Predictions of a model fitted to DFT for materials that may not exist (not calculations).

* Ag₂ZrS₃ (Cmc2₁): ML-DFT-r2SCAN electron effective mass 1.1 m_0
* BaAl₂SbAsO₉ (Ama2), (010) face, from the bulk band edges: ML-DFT-HSE06 IP 7.9 eV
* K5CaNi6O12 (P1): ML-r2SCAN+U shear modulus μ 25 GPa
* junction between GaAsP (87.5% P) and In₀.₁₂₅Al₀.₁₈₇₅Ga₀.₆₈₇₅As₀.₅₆₂₅Sb₀.₄₃₇₅ on AlAs₀.₄₃₇₅Sb₀.₅₆₂₅(001): ML-HSE06+SOC (remark: this method failed a lab check) valence band discontinuity ΔE_v (positive if higher in GaAs₀.₁₂₅P₀.₈₇₅) -0.2 eV
* amorphous Ti0.5Si0.5S1.45N0.36 on GaN: ML-r2SCAN with hybrid band edges (remark: a learned potential made the glass; this method failed a lab check) electron tunneling barrier 1.1 eV
* Al0.6875Ga0.3125As/ZnTe on ZnSe(001): ML-HSE06+SOC (remark: this method failed a lab check) valence band discontinuity ΔE_v (positive if higher in Al₀.₆₈₇₅Ga₀.₃₁₂₅As) -0.7 eV
* SrAl₃SbO₈ (Pnma): ML-DFT-r2SCAN formation enthalpy -2.9 eV/atom
* junction between ZnCdSe (56.25% Zn) and CdMgS (62.5% Cd) on GaAs(001): ML-HSE06+SOC (remark: this method failed a lab check) conduction band discontinuity ΔE_c (positive if higher in Cd₀.₆₂₅Mg₀.₃₇₅S) 0.1 eV
* B impurity in HCP Co at T = 700 K: ML-DFT-r2SCAN free energy of grain boundary segregation -1.3 eV
* Cs₃MgInSn₃ (P2₁2₁2₁): ML-DFT-r2SCAN electron effective mass 0.9 m_0
* KScTl₃Co₂F₁₂ (Cc): ML-r2SCAN+U and HSE06 static relative permittivity 17
* LaSc2Au4Zn (R-3m): ML-DFT (LDA) B_0 106 GPa
* Sr₃Mg₂Cu₂As₄ (P3̄m1), Nb_Mg, in the growth that favours it most: ML-r2SCAN with HSE06 band edges (remark: further charges may be stable) defect formation energy at mid-gap 1.6 eV
* amorphous Zn63Se19Zr18 oxide: ML-r2SCAN+rVV10 (remark: a learned potential made the glass) elastic modulus 86 GPa
* MgAgGa₄ (P2/m): ML-DFT-r2SCAN formation enthalpy 0.0 eV/atom
* CsTlTe (Pnma): ML-DFT-r2SCAN electronic dielectric constant 6.3
* AgBeCl₃ (R3̄), (011̄2) face: ML-DFT-r2SCAN surface energy per unit area 0.1 J m⁻²
* BaZn₃Sn₂Ge₂O₁₂ (I4/mmm): ML-DFT-r2SCAN shear modulus μ 71 GPa
* FeCrF₅ (Immm), (010) face, from the bulk band edges: ML-r2SCAN+U IP 6.3 eV
* ScNiSb (100)/BaWO₄ (001) interface: ML-r2SCAN+rVV10 with HSE06 band edges valence band discontinuity ΔE_v (positive if higher in ScNiSb) 5.1 eV
* GaAs (100)/AlN (101̄0) junction, coincidence cell 3: ML-r2SCAN+rVV10 (remark: this method failed a lab check) ideal work of separation 1.5 J m⁻²
* Zn₃W₂O₉ (P2₁/m): ML-DFT-HSE06 electronic dielectric constant 3.1
* Zn₈Ag (I4/mmm), (211) face: ML-DFT-r2SCAN surface energy per unit area 0.8 J m⁻²
* LaIrPtP2 (P4/nmm), neutral Pt vacancy, Pt-rich: ML-DFT-PBEsol E_f 1.0 eV